Surrogate-model predictions

m-HfO2, 1NN complex of P on the Hf sublattice with substitutional P on the Hf site by ML-predicted HSE06 -> binding energy (positive if they attract) (P_Hf(-3) + P_Hf(-1) → P_Hf–P_Hf(-4)) 0.61 eV